K(110)–LaGaO3(120) interface; ML-r2SCAN+rVV10 with HSE06 band edges; Schottky barrier to the conduction band: 1.5 eV